Machine-learning estimates, not calculations

Within ML-predicted HSE06, P on the Ga site paired with an extra, interstitial H atom in wurtzite GaN is found to have a binding energy (positive if they attract) (Fermi level at mid-gap) of -0.6 eV.

Ca at an In site next to a H_i interstitial in cubic In2O3 was studied in ML-predicted HSE06, where its neutral complex dissociation energy equals 2.73 eV.

Within estimated HSE06, As on N's site next to C on Al's site in wurtzite AlN is found to have a charge-conserving binding energy for As_N(0) + C_Al(-2) → As_N–C_Al(-2) of 2.49 eV.

Within ML-estimated HSE06, nickel at an yttrium site paired with a carbon atom at an interstitial site in bixbyite Y2O3 is found to have an association energy for Ni_Y(-1) + C_i(0) → Ni_Y–C_i(-1) of 1.46 eV.

Within ML-estimated DFT-HSE06, interstitial N next to interstitial vanadium (V, which isn't a vacancy) in hexagonal La2O3 (P-3m1) is found to have a pairing energy (energy released on pairing) for neutral pair from neutral constituents of 2.39 eV.

Within estimated HSE06, substitutional Si on the O sublattice next to an Y_Zn substitution in InGaZnO4 (P2/m) (an ordered alloy) is found to have a neutral-state association energy of 1.03 eV.

Within ML-HSE06, S at an O site paired with a Fe interstitial in polar orthorhombic HfO2 is found to have a binding energy (positive if they attract) (S_O(+2) + Fe_i(+3) → S_O–Fe_i(+5)) of -0.59 eV.

The 1NN complex of the Fe interstitial with an interstitial O atom in germanium was studied in estimated HSE06, where its binding energy (positive if they attract) (Fe_i(+1) + O_i(0) → Fe_i–O_i(+1)) equals 0.41 eV.

Re in place of one Sn atom next to an O vacancy in rutile SnO2 was studied in ML-predicted HSE06, where its binding energy (attraction positive) for Re_Sn(+1) + v_O(0) → Re_Sn–v_O(+1) equals 0.39 eV.

Within ML-estimated HSE06, interstitial Be beside a Zn atom occupying a Zr site in HfZrO4 (Pc) (an ordered alloy) is found to have a binding energy, neutral complex from neutral partners of 8.22 eV.

Within surrogate HSE06, Ti on Ga's site next to interstitial H in β-Ga2O3 (C2/m) is found to have an energy gain upon Ti_Ga(+1) + H_i(+1) → Ti_Ga–H_i(+2) of -0.39 eV.

Pd replacing a Si atom paired with Sr at a Si site in silicon was studied in surrogate HSE06, where its energy released by the reaction Pd_Si(0) + Sr_Si(-1) → Pd_Si–Sr_Si(-1) equals 1.58 eV.

A Ge_Be substitution next to a chromium atom at an interstitial site in wurtzite BeO (P63mc) was studied in surrogate HSE06, where its binding energy (positive if they attract) (Ge_Be(-2) + Cr_i(0) → Ge_Be–Cr_i(-2)) equals 2.36 eV.

Be at a site normally held by Ga with one Cl atom in place of a host As atom as its nearest neighbour in zinc-blende GaAs was studied in ML-estimated HSE06, where its binding energy (Fermi level at the valence band's top) equals 0.89 eV.

Within ML-predicted HSE06, Ba occupying one Si site next to an interstitial N atom in α-quartz SiO2 (P3221) is found to have a complex binding energy with E_F at the conduction band's bottom of -1.16 eV.

Be at an interstitial site with the Hf-on-Al substitution as its nearest neighbour in α-Al2O3 (R-3c) was studied in ML-HSE06, where its binding energy (positive if they attract) (Hf_Al(0) + Be_i(0) → Hf_Al–Be_i(0)) equals 1.51 eV.